Estimated by a model fitted to DFT

ML-estimated r²SCAN+rVV10 gives a NbAs2(20-1)/triclinic HfZrO4(101) [baddeleyite (-101)] stack (remark: this method failed a lab check: work of separation) a work of separation per unit area of 1.28 J/m^2.